{"compound": "TiPt₃ contact to AlAs(001)", "method": "ML-r2SCAN with HSE06 band edges", "remark": "this method failed a lab check", "hole barrier height [eV]": 1.1}
{"compound": "hexagonal CuGeLa₃Se₇", "space_group": "P6₃", "system": "zirconium on the lanthanum site, under the most favorable growth conditions for the defect", "method": "ML-r2SCAN+rVV10 with HSE06 band edges", "remark": "further charges may be stable", "defect formation energy of the +1 charge state for EF at the valence band edge [eV]": 0.0}
{"compound": "cubic Cl₆Cs₂S", "space_group": "Fm-3m", "method": "ML-r2SCAN+rVV10 and r2SCAN", "conduction-band polaron binding energy [meV]": 57}
{"compound": "tetragonal Cu₅MgRu₂", "space_group": "P4/mmm", "method": "ML-DFT-r2SCAN", "elastic constant C11 [GPa]": 237}